Machine-learning estimates for known or invented materials.

[ML-r2SCAN] Ca3TlGaO6 in No. 160, calculated at 300 K: heat-capacity-weighted relative anharmonic linewidth (% of phonon frequency) = 3.96
[ML-r2SCAN] Cu4RuZr2S7 in No. 1, calculated at 300 K: heat-capacity-weighted relative anharmonic linewidth (% of phonon frequency) = 4.92
[ML-r2SCAN] SiF4 in No. 84, calculated at 300 K: heat-capacity-weighted relative anharmonic linewidth (% of phonon frequency) = 5.13
[ML-r2SCAN] Ca2Sn7O16 in No. 194, calculated at 300 K: heat-capacity-weighted relative anharmonic linewidth (% of phonon frequency) = 1.64
[ML-r2SCAN] ordered Ba0.5Sr1.5Pb in No. 26, calculated at 300 K: heat-capacity-weighted relative anharmonic linewidth (% of phonon frequency) = 2.40
[ML-r2SCAN] Cd7NiSb16O48 in No. 164, calculated at 300 K: heat-capacity-weighted relative anharmonic linewidth (% of phonon frequency) = 1.42
[ML-r2SCAN] Ca2MgPN in No. 139, calculated at 300 K: heat-capacity-weighted relative anharmonic linewidth (% of phonon frequency) = 2.18
[ML-r2SCAN] LaIn2O4Cl in P4/mmm, at 300 K: heat-capacity-weighted relative anharmonic linewidth (% of phonon frequency) = 3.88